- Si31Sb29Se40 glass (at.%): ML-r2SCAN+D3 (remark: a learned potential made the glass) energy of formation per atom -0.1 eV/atom
- Ca4P2O (001) (I4/mmm) with a TaAs (001) (I4_1md) overlayer, fit 2: ML-r2SCAN+rVV10 with HSE06 band edges (remark: this method failed a lab check) n-type barrier height 0.1 eV
- La8In3Mo5P3 (space group C2/m), (001) surface: ML-DFT-r2SCAN workfunction 2.7 eV
- β-Ga2O3/β-(AlxGa1−x)2O3 (x = 0.625), (001) orientation, at the in-plane lattice constant of β-Al0.25Ga1.75O3: an ML model of a dielectric-dependent hybrid+SOC (remark: this method failed a lab check) conduction-band edge of β-Al1.25Ga0.75O3 above that of β-Ga2O3 1.1 eV
- monolayer Bi2Se3 on ZrC(100): ML-r2SCAN+rVV10 work per unit area to rigidly separate the interface 0.6 J m-2
- GaAs1−xSbx (x = 0.5625)/HgxMg1−xS (x = 0.0625), (001) orientation, at the in-plane lattice constant of GaAs0.3125Sb0.6875: ML-HSE06+SOC (remark: this method failed a lab check) conduction-band edge of Hg0.0625Mg0.9375S above that of GaAs0.4375Sb0.5625 0.3 eV
- SrGa4O7 (110) (C2/c) with a TaO2 (110) (P4_2/mnm) overlayer: ML-r2SCAN+rVV10 with HSE06 band edges (remark: this method failed a lab check) n-type barrier height 0.4 eV
- ScNiC(001) surface (space group P4_2/mmc): ML-DFT-r2SCAN E_surf 2.2 J m-2
- Ba3Nb2O8 (01-12) (R-3m) with a LiI (110) (Fm-3m) overlayer: ML-r2SCAN+rVV10 with HSE06 band edges valence-band edge of LiI above that of Ba3Nb2O8 1.8 eV
- K3BTeSe5 (space group Cmm2), V_K^{0} defect, K-rich limit: ML-r2SCAN+rVV10 formation enthalpy 3.5 eV
- Y3IrAu2Si3 (space group P-62m): ML-PBEsol+SOC room-temperature resistivity 47 micro-ohm cm
- CaY2O4 (space group Pnma), migration of the calcium interstitial, ion charge: 2, path: the easiest: ML-r2SCAN on a learned potential's paths migration energy barrier 0.8 eV